These calculated values have been blurred a little, so none is exact.

With the approximate DFT-HSE06 functional, the complex binding energy (neutral pair from neutral constituents, > 0 is attractive) for the Si_Al-La_Al complex in α-Al2O3 (R-3c) works out to about 0.26 eV.
The approximate DFT-HSE06 prediction for the complex binding energy (neutral pair from neutral constituents, > 0 is attractive) of the N_O-F_O complex in α-quartz GeO2 (P3121) (remark: F_O–N_O(0) has rearranged away from the named sites) is 4.28 eV.
The approximate DFT-HSE06 number for the complex binding energy (neutral pair from neutral constituents, > 0 is attractive) of the Va_C-N_C complex in 4H-SiC (P63mc) is 1.31 eV.
Method: approximate DFT-HSE06; property: complex binding energy (neutral pair from neutral constituents, > 0 is attractive); structure: the Va_N-Mg_B complex in h-BN (P63/mmc); value: about 6.4 eV.
